formula  symmetry  theory  position of the reflectivity dip [nm]
MnAg6GeBiTe8  #38  ML-r2SCAN+rVV10  603
Ac6SbAs3P2  #12  ML-r2SCAN+rVV10  546
Sc4Cu4Si4Rh3  #149  ML-r²SCAN  515
Ti2MgGa4Al3  #115  ML-r²SCAN  514
Sc3Sn  Pmmn  ML-r²SCAN  527
Zr4Ni3Rh  #166  ML-r²SCAN  499
BaIrCoMn2  #107  ML-r²SCAN  489
Y2Cr3Ni  R-3m  ML-r²SCAN  446
Rh2RuGa2  #127  ML-r²SCAN  521
Lu6ZrSe5  #12  ML-r2SCAN+rVV10  439
MgGa  Fd-3m  ML-r²SCAN  619
Tm2SnTe  #166  ML-r²SCAN  510
La8Ir3InTe4  #166  ML-r2SCAN+rVV10  704
NdZn2Al2  I4/mmm  ML-r²SCAN  494
Sc5Hf2Ta3Os10  #6  ML-r²SCAN  449
SrCa2IrN  P-3  ML-r2SCAN+rVV10  520